The numbers that follow are not calculations or measurements: all are machine-learned estimates of what the specified method would give. Some random noise has been added.

Our estimated HSE06 estimate of the interstitial trapping energy for one Cr atom in an interstitial position held at a vacancy with four Sn on neighbouring lattice sites in Ge (Fd-3m) (remark: all defects neutral) is about 1.86 eV.
With exchange and correlation described by estimated HSE06, the total complex binding energy (summed formation energies of the neutral constituents minus that of the neutral cluster) for the vacancy-centred B2V cluster in Ge (Fd-3m) is about 0.0 eV.
System: a single Se2MgV defect in silicon (remark: all defects neutral); functional: estimated HSE06; total binding energy: 7.4 eV.
The estimated HSE06 prediction for the pair binding energy (energy of the isolated neutral defects minus that of the neutral pair) of the first-neighbour pair formed by the In-on-Si substitution and the Au_i defect in SiGe, ordered as zinc blende (the real alloy is random) is about 0.6 eV.
With the estimated HSE06 functional, the sequential binding energy (energy with which the preformed neutral cluster holds one further neutral interstitial) for germanium containing the Nb interstitial attached to a cluster of three C substituted next to a vacancy works out to 5.5 eV.
The estimated HSE06 functional places the binding energy (separated minus paired, all defects neutral) for SiGe with an interstitial H atom sitting right next to substitutional Sb on the Si site at 0.48 eV.
For Na on the Ge sublattice adjacent to the Br-on-Ge substitution in SiGe, ordered as zinc blende (the real alloy is random), the estimated HSE06 neutral-state binding energy is about 2.79 eV.
Result for the complex formed when an interstitial Sc atom joins a single In3V defect in Si, estimated HSE06 level, capture energy (drop in energy on adding one neutral interstitial to the neutral cluster): 1.93 eV.
